Surrogate-model predictions

Crystal	Functional	Work of separation [J/m²]
R-3m NaHoS2(10-14) on I-42d CuInSe2(110)	ML-estimated r²SCAN+rVV10	0.6
ScPtSb(110) (F-43m) covered by Ge(110) (Fd-3m)	ML-estimated r²SCAN+rVV10	1.8